Task: estimate the ML-r2SCAN+rVV10 with HSE06 band edges result for the cubic SrZrO3 (100)/monoclinic BiS2 (10-1) heterojunction.
Answer: conduction band lineup (SrZrO3 measured from BiS2) 2.0 eV

Task: estimate the ML-r2SCAN+rVV10 with HSE06 band edges result for the cubic CdTe (110)/orthorhombic GdAlO3 (100) heterojunction (remark: 4f levels left out).
Answer: conduction band lineup (CdTe measured from GdAlO3) -2.8 eV

Q: What does ML-r2SCAN+rVV10 with HSE06 band edges give for the cubic KBr (110)/orthorhombic PbCl2 (100) heterojunction?
A: The conduction band lineup (KBr measured from PbCl2) is 1.8 eV.

Q: What does ML-r2SCAN+rVV10 with HSE06 band edges give for the cubic CaSe (100)/cubic HfO2 (111) heterojunction, lattice match 2?
A: The conduction band lineup (CaSe measured from HfO2) is -0.1 eV.

Q: What does ML-r2SCAN+rVV10 with HSE06 band edges give for the cubic Li2S (110)/cubic CdSe (110) heterojunction?
A: The conduction band lineup (Li2S measured from CdSe) is 2.1 eV.

Q: What does ML-r2SCAN+rVV10 with HSE06 band edges give for the rhombohedral RbDyS2 (0001)/t-HfO2 (001) heterojunction, lattice match 3 (remark: 4f levels left out)?
A: The conduction band lineup (RbDyS2 measured from HfO2) is 2.4 eV.

Q: What does ML-r2SCAN+rVV10 with HSE06 band edges give for the trigonal BeF2 (10-10)/triclinic HfZrO4 (110) [baddeleyite (110)] heterojunction?
A: The conduction band lineup (BeF2 measured from HfZrO4) is 2.2 eV.

Q: What does ML-r2SCAN+rVV10 with HSE06 band edges give for the cubic HgF2 (110)/tetragonal CuGaS2 (110) heterojunction?
A: The conduction band lineup (HgF2 measured from CuGaS2) is -1.8 eV.

Q: What does ML-r2SCAN+rVV10 with HSE06 band edges give for the tetragonal LaOF (001)/cubic NaF (100) heterojunction?
A: The conduction band lineup (LaOF measured from NaF) is 0.4 eV.

Task: estimate the ML-r2SCAN+rVV10 with HSE06 band edges result for Fm-3m BaS(100) on Pnma TaVO5(010).
Answer: conduction band lineup (BaS measured from TaVO5) 2.2 eV

Task: estimate the ML-r2SCAN+rVV10 with HSE06 band edges result for the cubic ZrOS (110)/rhombohedral CuAlO2 (01-12) heterojunction.
Answer: conduction band lineup (ZrOS measured from CuAlO2) -0.7 eV

Q: What does ML-r2SCAN+rVV10 with HSE06 band edges give for P4/nmm CaHBr(001) on Pnma BaCeO3(010)?
A: The conduction band lineup (CaHBr measured from BaCeO3) is -1.4 eV.

Task: estimate the ML-r2SCAN+rVV10 with HSE06 band edges result for Pca21 HfO2(110) on Fm-3m K2S(110).
Answer: conduction band lineup (HfO2 measured from K2S) 1.1 eV

Q: What does ML-r2SCAN+rVV10 with HSE06 band edges give for Fm-3m NaCl(100) on Pn-3m Cu2O(110), fit 2?
A: The conduction band lineup (NaCl measured from Cu2O) is 1.4 eV.

Task: estimate the ML-r2SCAN+rVV10 with HSE06 band edges result for P41212 SiO2(100) on P42/mnm TiO2(101).
Answer: conduction band lineup (SiO2 measured from TiO2) 3.0 eV

Task: estimate the ML-r2SCAN+rVV10 with HSE06 band edges result for the rhombohedral SrZrN2 (10-14)/triclinic HfZrO4 (001) [baddeleyite (001)] heterojunction.
Answer: conduction band lineup (SrZrN2 measured from HfZrO4) -1.9 eV